We used a machine-learned model to estimate what the named method would give for every value below; these are not calculations or measurements. Some random noise has been added.

With exchange and correlation described by surrogate HSE06, the neutral-interstitial binding energy for the complex formed when an interstitial Ta atom joins a vacancy decorated with four As on adjacent substitutional sites in silicon is 1.08 eV.
Within the surrogate r2SCAN approximation, the segregation energy (best interface site versus semiconductor bulk, negative values favour pile-up) for one Bi atom in place of a host Si atom at the buried interface of amorphous Ca0.8Ge0.2O1.2-covered SiGe(001) (remark: an idealized interface; a learned potential made the glass) takes the value -0.2 eV.
Using surrogate HSE06, we find that the binding energy (separated minus paired, all defects neutral) for the nearest-neighbour configuration of Na occupying one In site and the In monovacancy in zinc-blende InP is 0.6 eV.
When a single S interstitial in the interfacial region of amorphous Si0.7Ge0.3O2/Si(001) (remark: an idealized interface; a learned potential made the glass) is treated with surrogate r2SCAN, the segregation energy (minimum dopant energy over interface sites minus its energy within the semiconductor) is about -0.9 eV.
Next is an interface holding O at 9.0 atoms per nm² between Ru(0001) and B-ended aluminium diboride-type ZrB2(0001) (remark: not checked against measurements), where surrogate r2SCAN puts the work of adhesion (energy per area to part the interface into relaxed surfaces, leaving the impurity where the energy is lower) at 0.64 J/m2.
With exchange and correlation described by surrogate r2SCAN+rVV10, the relaxed separation work for Au(111) bonded to HfN(110) (rock salt structure) with 6.9 atoms of Cl per square nanometre in between (remark: this method has passed no lab check, and failed one on pairs that react) is 0.4 J/m2.
With the surrogate HSE06 functional, the pair binding energy for the first-neighbour pair formed by the Pt_Sc substitutional defect and the Co interstitial in bixbyite Sc2O3 (remark: all defects neutral) works out to 1.50 eV.
Here the binding energy (drop in energy from two distant neutral defects to one neutral pair) for the first-neighbour pair formed by the Co_In substitutional defect and La at a site normally held by In in In2O3 is given by surrogate HSE06 as about 0.07 eV.
For reference, the surrogate HSE06 pair binding energy (energy of the isolated neutral defects minus that of the neutral pair) for Ge (Fd-3m) containing interstitial Ni and Ti at an interstitial site as nearest neighbours is about 0.7 eV.
The surrogate r2SCAN functional places the relaxed separation energy per unit area for Sb(0001) on LaPO4(010) (monazite structure) with S at an areal density of 3.1 nm^-2 where the two meet (remark: not checked against measurements) at about 0.1 J/m².
For a pair of adjacent defects in quartz-type GeO2 comprising Se at a site normally held by O and Co on the Ge sublattice (remark: all defects neutral), surrogate HSE06 gives the pair binding energy as about 1.6 eV.
